Surrogate-model predictions

baddeleyite-type hafnia, Nb_Hf-Cᵢ
functional: ML-predicted HSE06 hybrid DFT
pairing energy for Nb_Hf• + Cᵢ•• -> (Nb_Hf-Cᵢ)••• (energy released on pairing): 0.06 eV